# Properties predicted by machine learning for real and hypothetical materials (not simulated directly)

Formula; Space group; Functional; Formation enthalpy [eV/atom]
N3Nb2Ta; P-6m2, hexagonal; ML-r2SCAN; -1.3
CoHgMn15O20Sn; P1, triclinic; ML-r2SCAN+U; -1.9
LuO12Sc6Tm; P4/m, tetragonal; ML-r2SCAN; -3.8
Mn2S4V; P4/mcc, tetragonal; ML-r2SCAN+rVV10; -1.0